Estimates from a network trained on simulations for real and hypothetical materials (not calculations):

P63/mmc MnSb(10-10) on R-3m RbPrSe2(0001); ML-r²SCAN+rVV10 with HSE06 band edges (remark: this method failed a lab check; 4f levels left out); Ec − EF at the interface 2.44 eV
rhombohedral Ti₅Al₂C₃ (0001) deposited on cubic InAs (100); ML-r²SCAN+rVV10 with HSE06 band edges (remark: this method failed a lab check); Ec − EF at the interface -0.17 eV